A fitted model's guesses for materials that may not exist:

ML-HSE06 + spin-orbit coupling run on ZnS1−xTex (x = 0.75)/CdSe interface on In0.375Al0.625As(001) (remark: this method failed a lab check) finished: barrier height for holes going from ZnS0.25Te0.75 to CdSe = 0.65 eV
ML-r2SCAN with HSE06 band edges run on AlP (F-43m), titanium on the aluminum site (remark: further charges may be stable) finished: (0/+1) CTL above the VBM = 1.17 eV
an ML model of a dielectric-dependent hybrid + spin-orbit coupling run on β-(AlxGa1−x)2O3 (x = 0.125)/β-Al1.25In0.25Ga0.5O3 interface on β-Al0.75Ga1.25O3(001) (remark: this method failed a lab check) finished: barrier height for holes going from β-Al0.25Ga1.75O3 to β-Al1.25In0.25Ga0.5O3 = 0.18 eV
ML-r2SCAN+U run on Ni2Na2KO4 (P21/c) finished: m_h = 6.6 mₑ
ML-RPBE run on Pd6FeLa2 (Fm-3m), (110) slab finished: oxygen adsorption energy calculated with the RPBE functional = -0.73 eV
ML-r2SCAN+rVV10 with HSE06 band edges run on Sr(111) on ThO2(111) (fluorite structure) finished: barrier height Φ_Bn = 1.10 eV
ML-HSE06 hybrid DFT run on GeMnO2F2 (Cmcm) finished: ion-clamped dielectric constant = 2.83
ML-r2SCAN meta-GGA run on crystalline IrRu on amorphous HfO2 (remark: a learned potential made the glass; this method failed a lab check) finished: effective work function (EWF) = 4.79 eV
ML-r2SCAN meta-GGA run on Fe3Si/3C-SiC(110) finished: interfacial energy per unit area (γ_int) = 3.09 J m-2
ML-DD-RSH-CAM run on CaIn2Se4 (Fddd), Se vacancy (remark: further charges may be stable) finished: acceptor ionization energy (-1/0) = 2.72 eV
ML-r2SCAN meta-GGA run on K in the Rh matrix (T = 800 K) finished: ΔG_seg at grain boundaries = -1.70 eV
ML-r2SCAN meta-GGA run on WSn2NiVO10 (P21/c), at a temperature of 300 K finished: isotope-pure lattice thermal conductivity (LTC) = 9.3 W/m·K
ML-r2SCAN meta-GGA run on La2Ni3/β-Ga2O3(100) finished: interfacial energy per unit area (γ_int) = -3.63 J m-2
ML-r2SCAN+rVV10 with HSE06 band edges run on BeCd4Se5 (I-4), indium on the cadmium site (remark: further charges may be stable) finished: (0/+1) CTL above the VBM = 1.96 eV
ML-r2SCAN+rVV10 run on CuLa2LiO2Te2 (P-1), (101) slab finished: valence band maximum below the vacuum level = 3.81 eV
ML-r2SCAN meta-GGA run on PdFe4SiB2 (I4/mcm), (001) slab finished: *COOH adsorption energy ΔE from r2SCAN = -1.22 eV